# Machine-learning estimates

[ML-hybrid DFT (HSE06)] magnesium zinc sulfide (Mg2Zn3S5) [I-4m2, No. 119], (100) facet, from the bulk band edges: ionisation energy = 6.9 eV
[ML-hybrid DFT (HSE06)] Cu4GeO4 [I41/a, No. 88]: predicted bandgap energy = 2.0 eV
[ML-DFT (r2SCAN)] Lu2TeI2Br5 [P4mm, No. 99]: electron band mass = 1.8 m0
[ML-r2SCAN with HSE06 band edges] Ti3Cu4/AlGaN2 (000-1) metal-semiconductor junction (remark: this method failed a lab check): φ_Bn = 1.4 eV